We used a machine-learned model to estimate what the named method would give for every value below; these are not calculations or measurements. Some random noise has been added.

With exchange and correlation described by ML-r2SCAN meta-GGA, the relaxed work of separation (cost per unit area of detaching the film, with the impurity on the more favourable face) for the Sn(100)/PdCoO2(01-12) junction incorporating oxygen at a coverage of 1.17 ML (remark: not checked against measurements) is about 0.7 J m-2.
For the relaxed adhesion energy (work per area to split the interface, minimized over which surface keeps the impurity) for a layer of CoAl(110) on a substrate of Ta-terminated tungsten carbide-structured TaN(10-11) with carbon impurities at 1.2e15 cm⁻² sandwiched between them (remark: not checked against measurements), the ML-r2SCAN meta-GGA value is 3.2 J m-2.
ML-r2SCAN meta-GGA work of separation for Pd(111) on PtCoO2(01-12) with an amount of sulfur equivalent to 0.56 ML where the two meet (remark: not checked against measurements): 0.9 J m-2.
At the ML-r²SCAN+rVV10 level, the relaxed work of separation (impurity left on the energetically preferred surface) for Ag(111)/WB(112) with a sheet density of 2.6e14 chlorine atoms per cm² between film and substrate (remark: this method has passed no lab check, and failed one on pairs that react) is 1.2 J m-2.
Going by ML-r2SCAN meta-GGA, the relaxed adhesion energy (work per area to split the interface, minimized over which surface keeps the impurity) for Pd(001) on W-terminated W2B(001) with a sheet density of 8.1e14 hydrogen atoms per cm² trapped beneath the film (remark: not checked against measurements) should be 3.6 J m-2.
For the work of separation (relaxed, with the impurity staying on whichever surface gives the lower energy) of Ag(111) bonded to W2C(101) with 4.7 atoms of nitrogen per square nanometre in between (remark: not checked against measurements), ML-r2SCAN meta-GGA yields 1.4 J m-2.
For the work of separation (relaxed separated slabs minus the joined interface, per unit area, with the impurity on its preferred side) for Cu(111) deposited over a sheet density of 2.9e14 titanium atoms per cm² on TaN-terminated ε-TaN-structured TaN(11-21) (remark: this method has passed no lab check, and failed one on pairs that react), the ML-r²SCAN+rVV10 value is about 3.4 J m-2.
The relaxed work of separation (cost per unit area of detaching the film, with the impurity on the more favourable face) obtained with ML-r2SCAN meta-GGA for the interface between Os(0001) and WO3(001) containing oxygen impurities at 1.3e15 cm⁻² (remark: not checked against measurements) is about 0.07 J m-2.
The entry for the Rh(111)-on-LiTaO3(10-10) interface carrying phosphorus at 0.58 monolayer coverage (remark: not checked against measurements) records the ML-r2SCAN meta-GGA relaxed adhesion energy (work per area to split the interface, minimized over which surface keeps the impurity) as 0.12 J m-2.
The ML-r2SCAN meta-GGA data give the relaxed adhesion energy (work per area to split the interface, minimized over which surface keeps the impurity) for Ta(110) on AlN(11-20) with 3.1 atoms of carbon per square nanometre between them (remark: not checked against measurements) as about 1.9 J m-2.
Entry for the Nb(110)/LaOCl(001) interface after the addition of nitrogen at an areal density of 8.9 nm^-2 (remark: not checked against measurements): ML-r2SCAN meta-GGA relaxed work of separation (cost per unit area of detaching the film, with the impurity on the more favourable face) = about 0.4 J m-2.
Note on Rh(111) bonded to TiSi(110) with 1.3e15 chromium atoms per square centimetre in between (remark: this method has passed no lab check, and failed one on pairs that react): work of separation (relaxed, with the impurity staying on whichever surface gives the lower energy) with ML-r²SCAN+rVV10 is 5.2 J m-2.
What does ML-r2SCAN meta-GGA give for the interfacial work of separation (both surfaces relaxed, impurity retained by the one that binds it more strongly) of the interface between Tl(0001) and rock salt-structured TaN(110) containing 7.3 atoms/nm² of nitrogen (remark: not checked against measurements)? about 0.3 J m-2.
The entry for Y-terminated YB2(11-21) covered first with zirconium at a coverage of 0.54 ML and then with NiAl(110) (remark: this method has passed no lab check, and failed one on pairs that react) records the ML-r²SCAN+rVV10 relaxed interfacial work of separation as 2.9 J m-2.
ML-r²SCAN+rVV10 puts the interfacial work of separation for an interface holding fluorine at 0.92 monolayer coverage between Al(111) and Al-terminated AlB2(0001) (remark: this method has passed no lab check, and failed one on pairs that react) at 0.8 J m-2.
Evaluating the relaxed separation work (lower of the values for leaving the impurity on the film or on the substrate) for Pd(001) on MoO2(100) with an amount of oxygen equivalent to 1.05 ML where the two meet (remark: not checked against measurements) with ML-r2SCAN meta-GGA gives 2.0 J m-2.
